Machine-learning estimates, not calculations

Pnma Ir3Si4(100) on P63/mmc Mg(10-11) was studied in estimated r2SCAN+rVV10, where its work of separation equals 2.54 J/m². Within estimated r2SCAN+rVV10, Fd-3m LaNi2(111) on Cmcm ScSi(001) is found to have a work of separation of 2.05 J/m². Within estimated r2SCAN+rVV10, orthorhombic CrSBr(001) on a rhombohedral InF₃(112̄0) substrate is found to have a work of separation of 0.21 J/m². Within estimated r2SCAN+rVV10, tetragonal Mo₂B(211) on a cubic IrP₃(100) substrate (remark: this method failed a lab check: work of separation) is found to have a work of separation of 3.4 J/m². Pnma PdGe(111) on Fm-3m Co2MnSi(111) was studied in estimated r2SCAN+rVV10, where its work of separation equals 3.73 J/m². Within estimated r2SCAN+rVV10, orthorhombic AlGaN₂(100) [wurtzite (11-20)] on a monoclinic HfS₃(001) substrate is found to have a work of separation of 0.32 J/m². cubic LaH₂(110) on a hexagonal K₃P(101̄0) substrate was studied in estimated r2SCAN+rVV10 (remark: this method failed a lab check: work of separation), where its work of separation equals 0.55 J/m². B2 PrMg(100) on an orthorhombic Pd₂B(010) substrate was studied in estimated r2SCAN+rVV10, where its work of separation equals 3.12 J/m². CsCl-type SmRh(110) on a trigonal GaPO₄(0001) substrate was studied in estimated r2SCAN+rVV10 (remark: this method failed a lab check: work of separation), where its work of separation equals 2.82 J/m². Within estimated r2SCAN+rVV10, I4/mcm Ta2Si(112) on F-43m InP(111)B (remark: this method failed a lab check: work of separation) is found to have a work of separation of 3.28 J/m². cubic KMgF₃(100) on a brownmillerite Ba₂In₂O₅(100) substrate was studied in estimated r2SCAN+rVV10, where its work of separation equals 0.93 J/m². hexagonal WN(101̄2) on a rock-salt HoAs(100) substrate was studied in estimated r2SCAN+rVV10, where its work of separation equals 2.72 J/m². Within estimated r2SCAN+rVV10, hexagonal Cd(101̄0) on a cubic CrN(100) substrate (remark: this method failed a lab check: work of separation) is found to have a work of separation of 0.99 J/m². orthorhombic Cu₂GeTe₃(010) on an orthorhombic W₂C(010) substrate was studied in estimated r2SCAN+rVV10, where its work of separation equals 2.39 J/m². Al(001) on SrHfO3(001) (orthorhombic perovskite structure) was studied in estimated r2SCAN+rVV10 (remark: this method failed a lab check: a work of adhesion's change between two substrates), where its work of separation equals 1.35 J/m². Within estimated r2SCAN+rVV10, P63/mmc Ru(0001) on Im-3m Li(110) is found to have a work of separation of 2.42 J/m².